Calculated results with some random noise added

{"compound": "monoclinic ZrO2", "system": "F_i interstitial beside substitutional Si on the Zr sublattice", "method": "approximate HSE06", "remark": "Si_Zr–F_i(+1) can rearrange into a lower defect; Si_Zr–F_i can rearrange into a lower defect; the host may rearrange around Si_Zr–F_i(+1); the host may rearrange around Si_Zr–F_i(+2)", "thermodynamic +2/+1 level above the valence band [eV]": 0.23}
{"compound": "litharge-type SnO", "system": "diffusing W interstitials, q = +3, unpaired electrons: 1", "method": "approximate HSE06", "remark": "r2SCAN's barrier changed by +0.41 eV from the smaller supercell to the larger, so it may not be converged in the cell's size", "migration enthalpy (within the (0 0 1) plane) [eV]": 2.19}
{"compound": "silicon", "system": "Bi_Si substitution next to a Si vacancy", "method": "approximate HSE06", "binding energy (positive if they attract) (between neutral defects) [eV]": 2.03}
{"compound": "germanium oxide", "space_group": "P3_121", "system": "interstitial vanadium diffusion, α-quartz, charge state +2, unpaired electrons: 3", "method": "approximate HSE06", "migration barrier (along [0 0 1]) [eV]": 0.07}
{"compound": "La2O3", "system": "mobile interstitial Mo with charge +2, hexagonal", "method": "approximate HSE06", "remark": "The lowest form's or the saddle's largest moves, in the smaller cell and then in HSE06, add up to over 0.8 Å, so HSE06's value is less sure; If the spin changes on the way, to 2 unpaired electrons, the barrier in r2SCAN could be as low as 2.43 eV; If the spin changes on the way, to 2 unpaired electrons, the barrier in HSE06 could be as low as 2.43 eV", "rate-limiting migration barrier (within the (0 0 1) plane) [eV]": 2.7}
{"compound": "Si2N2O", "space_group": "Cmc21", "system": "nearest-neighbour pair of a vacancy left by a missing O atom and a single Al atom replacing Si", "method": "approximate HSE06", "energy lowering upon pairing, Al_Si(-1) + v_O(+2) → Al_Si–v_O(+1) [eV]": 1.99}
{"compound": "beta-Si3N4", "system": "H_i interstitial beside Si on the N site", "method": "approximate HSE06", "association energy for Si_N(-1) + H_i(-1) → Si_N–H_i(-2) [eV]": 0.19}
{"compound": "α-Al2O3", "system": "carbon atom occupying an aluminum site next to an oxygen interstitial", "method": "approximate HSE06", "remark": "some electrons of C_Al–O_i(-5) may be the host's own; C_Al–O_i(-5) may not be converged", "ε(-3/-5) − E_V [eV]": 7.43}